# Predictions of a model fitted to DFT for real and hypothetical materials

Calculations on a BaGeF6 (01-12)/Ca2V2O7 (100) junction, lattice match 2 with ML-r2SCAN+rVV10 with HSE06 band edges yield a VBO (BaGeF6 relative to Ca2V2O7) of -2.43 eV.

Calculations on a SrS2 (001)/LiC (112) junction with ML-r2SCAN+rVV10 with HSE06 band edges yield a VBO (SrS2 relative to LiC) of 1.52 eV.

With ML-r2SCAN+rVV10 with HSE06 band edges, we obtain for an YF3 (101)/FeBO3 (0001) junction a VBO (YF3 relative to FeBO3) of -2.33 eV.

With ML-r2SCAN+rVV10 with HSE06 band edges, we obtain for Pbca HfO2(010) on Pnma SnS(100) a VBO (HfO2 relative to SnS) of -3.54 eV.

Calculations on a La2O2S (0001)/Li2CN2 (213) junction with ML-r2SCAN+rVV10 with HSE06 band edges yield a VBO (La2O2S relative to Li2CN2) of -0.16 eV.

Calculations on Fm-3m LiI(100) on P43212 SiO2(001) with ML-r2SCAN+rVV10 with HSE06 band edges yield a VBO (LiI relative to SiO2) of 3.25 eV.

Calculations on Fddd BaAu2P4(001) on I4/m Ga2Te5(100) with ML-r2SCAN+rVV10 with HSE06 band edges yield a VBO (BaAu2P4 relative to Ga2Te5) of 0.50 eV.

With ML-r2SCAN+rVV10 with HSE06 band edges, we obtain for a La2Si2O7 (011)/AlAsO4 (0001) junction a VBO (La2Si2O7 relative to AlAsO4) of 1.29 eV.

Calculations on a MgCN2 (01-12)/Lu2SiO5 (10-1) junction with ML-r2SCAN+rVV10 with HSE06 band edges yield a VBO (MgCN2 relative to Lu2SiO5) of 1.50 eV.

With ML-r2SCAN+rVV10 with HSE06 band edges, we obtain for Pnma Sr2Sn(100) on Fd-3m Ge(100) a VBO (Sr2Sn relative to Ge) of -0.21 eV.

With ML-r2SCAN+rVV10 with HSE06 band edges, we obtain for a Si2CN4 (100)/YScO3 (100) junction a VBO (Si2CN4 relative to YScO3) of 0.79 eV.

With ML-r2SCAN+rVV10 with HSE06 band edges, we obtain for Fd-3m C(100) on Pca21 Bi2MoO6(100) a VBO (C relative to Bi2MoO6) of 1.64 eV.

With ML-r2SCAN+rVV10 with HSE06 band edges, we obtain for a ZnSiAs2 (100)/Ta2O5 (100) junction a VBO (ZnSiAs2 relative to Ta2O5) of 3.74 eV.

With ML-r2SCAN+rVV10 with HSE06 band edges, we obtain for a Hf2N2S (01-11)/BiFeO3 (11-20) junction a VBO (Hf2N2S relative to BiFeO3) of 1.69 eV.

Calculations on a MgI2 (0001)/CuGaS2 (101) junction with ML-r2SCAN+rVV10 with HSE06 band edges yield a VBO (MgI2 relative to CuGaS2) of -1.06 eV.

With ML-r2SCAN+rVV10 with HSE06 band edges, we obtain for a MgGeO3 (110)/monoclinic Al2O3 (100) junction a VBO (MgGeO3 relative to Al2O3) of -0.28 eV.